According to ML-r²SCAN+rVV10 with HSE06 band edges, LaNbO4(110) [C2/c] grown on BN(0001) [P63/mmc] has a valence band offset (LaNbO4 relative to BN) of 0.7 eV.